crystal, space group, system, theory, remark, result
HgAl4As4Se, No. 160, vacant arsenic site, ML-r2SCAN+rVV10 with HSE06 band edges, further charges may be stable, transition level above valence band (+1/0) 0.91 eV
Pm-3m BaSnO3 (110) grown on P-3m1 Ba3MgNb2O9 (11-20), -, -, ML-r2SCAN+rVV10, this method failed a lab check, work of separation 2.68 J/m²
bilayer Nb2Se6I, -, -, ML-r2SCAN+rVV10, this method failed a lab check, work of separation 0.294 J/m²
Ra5Cr5O14, C2/m, -, ML-hybrid DFT (HSE06), -, electronic permittivity 4.55
"junction between BaHfxTi1−xO3 (x = 0.75) and PbTiO3, (001) orientation, at the in-plane lattice constant of LaAl0.75Lu0.25O3", -, -, an ML model of a dielectric-dependent hybrid + spin-orbit coupling, this method failed a lab check, hole barrier from the first layer into the second -1.38 eV
La2MnC2, No. 12, -, ML-DFT (r2SCAN), -, plasma frequency 1.73 eV
ZnGe2O4 (3 1 1) surface, No. 227, -, an ML model of the study of adsorption in HSE06+D4 (starting from r2SCAN+rVV10's structures), -, adsorption energy of S by HSE06+D4 -0.18 eV
"junction between KTaO3 and PbSnO3, (001) orientation, at the in-plane lattice constant of Ba0.5Pb0.5TiO3", -, -, an ML model of a dielectric-dependent hybrid + spin-orbit coupling, this method failed a lab check, electron barrier from the first layer into the second 0.01 eV